Read every value below as a machine-learned estimate of what the stated method would give, not as a calculation or measurement. Some random noise has been added.

ML-estimated HSE06 predicts the E_bind for neutral pair from neutral constituents (positive = bound) for a vacancy of Si next to Na on Ge's site in zinc-blende SiGe (F-43m, an ordered alloy) to be about 2.6 eV.
When one Sc atom adsorbed on the sheet next to the F adatom in monolayer MoS2 is treated with ML-estimated HSE06, the binding energy (neutral pair relative to its separate neutral parts, positive if bound) is 5.7 eV.
For Na (110) bonded to LaAlO3 (10-10) with a sheet density of 2.9e14 F atoms per cm² in between (remark: not checked against measurements), the ML-estimated r2SCAN work of separation is 1.0 J m-2.
Evaluating the relaxed work of separation (cost per unit area of detaching the film, with the impurity on the more favourable face) for the interface between Rh (001) and ZnGa2O4 (001) containing N at 11.6 atoms per nm² (remark: not checked against measurements) with ML-estimated r2SCAN gives 0.1 J m-2.
[ML-estimated r2SCAN] The interface segregation energy (lowest-energy interface site minus semiconductor bulk site) for C at an interstitial site at the interface between ZrRh3 and Ge (110) (remark: an idealized interface) is about -2.2 eV.
The ML-estimated HSE06 binding energy (neutral defects, > 0 is attractive) for a complex of a Pd atom occupying an Al lattice site and a Cu interstitial in θ-Al2O3 (C2/m, monoclinic) is 1.45 eV.
If you need the relaxed adhesion energy (work per area to split the interface, minimized over which surface keeps the impurity) for Fe (110)/CaO (001) with Cl at a dose of 7.9e14 cm^-2 between film and substrate (remark: this method failed a lab check: a work of adhesion's change between two substrates), ML-estimated r²SCAN+rVV10 gives about 0.5 J m-2.
Question: For the Ga_Ge substitutional defect sitting between the VB film and the Ge (100) surface (remark: an idealized interface), what is the segregation energy (dopant energy at the best interface site minus that inside the semiconductor) in ML-estimated r2SCAN? Answer: -0.6 eV.
Turning to Au on Hf's site next to N on O's site in HfZrO4 (Pc, an ordered alloy), the ML-estimated HSE06 association energy for neutral defects (energy cost of separating the pair) amounts to 0.8 eV.
